Rough figures, taken from calculations and perturbed at random

approximate r2SCAN gives Na(i)(+1) in rhombohedral LiTaO3 a migration barrier (in all three dimensions) of 2 eV. approximate HSE06 predicts that boron on the silicon site paired with a C_i interstitial in silicon has a ε(+1/0) − E_V of 0.28 eV. approximate HSE06 predicts that substitutional C on the Ga sublattice next to a vacant Ga site in wurtzite GaN (space group P63mc) has a binding energy (positive if they attract) (between neutral defects) of 3.65 eV. approximate r2SCAN gives Ni_int carrying total charge +1 in Ga2O3 (β-phase, unpaired electrons: 1) a rate-limiting migration barrier (along [0 1 0]) of 0.07 eV. approximate HSE06 predicts that a nearest-neighbor pair of a gallium atom occupying an aluminum site and calcium substituting for aluminum in alpha-Al2O3 (remark: some electrons of Ca_Al–Ga_Al(-3) may be the host's own) has a -1/-3 thermodynamic level (from VBM) of 7.96 eV. approximate HSE06 predicts that a Li atom occupying a Mg site beside Li on the Mg site in MgO (space group Fm-3m) has a fixed-charge binding energy (q = 0) of 0.23 eV. approximate r2SCAN gives the interstitial In atom carrying total charge +1 in germanium a hopping barrier for long-range diffusion (in all three dimensions) of 0.99 eV. approximate HSE06 gives Al on the Ti sublattice immediately neighbouring Mg at a site normally held by Ti in antiferrodistortive SrTiO3 (remark: sensitive to the host's soft mode; the perfect host can distort, which the reference lacks; the host may rearrange around Al_Ti–Mg_Ti(0)) a 0/-1 charge-state transition energy above the VBM of 0.41 eV. approximate HSE06 gives a complex of a C_O substitution and a F_i interstitial in α-quartz SiO2 (remark: C_O–F_i(-3) can rearrange into a lower defect; C_O–F_i(-3) may not be converged; C_O–F_i can rearrange into a lower defect; F_i can rearrange into a lower defect) a stabilization energy of the pair in C_O(-2) + F_i(-1) → C_O–F_i(-3) of -0.84 eV. approximate HSE06 gives Cl on the Te sublattice paired with Ga substituting for Cd at nearest-neighbour distance in zinc-blende CdTe a neutral binding energy of 0.59 eV. approximate HSE06 predicts that the O-on-N substitution directly beside Al on the Si sublattice in orthorhombic Si2N2O has a transition level above valence band (+1/0) of -0.28 eV. approximate HSE06 predicts that a single Sr atom replacing Zr in the first coordination shell of one Cl atom in place of a host O atom in monoclinic ZrO2 (remark: Cl_O–Sr_Zr(+1) has rearranged away from the named sites; the host may rearrange around Cl_O–Sr_Zr(+1)) has a ε(+3/+1) referenced to the valence band edge of 0.51 eV.